Read every value below as a machine-learned estimate of what the stated method would give, not as a calculation or measurement. Some random noise has been added.

For the total neutral-cluster binding energy of a single Sb3NV defect in diamond cubic Si (Fd-3m), ML-estimated HSE06 yields 7.4 eV.
The table lists the ML-estimated r²SCAN segregation energy per dopant atom for F at an interstitial site at the buried interface of Ir-covered Si(111) (remark: an idealized interface) as -1.2 eV.
Estimated complex binding energy for neutral pair from neutral constituents (energy cost of separating the pair) for a defect pair of a Cl-for-O substitution and a Sb-for-Ti substitution (ClO–SbTi) in tetragonal strontium titanate (ML-estimated HSE06): 0.05 eV.
The ML-estimated r²SCAN value of the relaxed work of separation (cost per unit area of detaching the film, with the impurity on the more favourable face) for the Mg(0001)/Hf-terminated SrHfO₃(101) junction incorporating 5.3 atoms of N per square nanometre (remark: not checked against measurements) is about 1.22 J/m2.
In the ML-estimated HSE06 description of the Zn–Ba complex (ZnIn–BaGa) in CuAu-I ordered GaInAs2 (No. 115, chemically ordered alloy), the E_bind for neutral pair from neutral constituents (positive means attraction) is 0.27 eV.
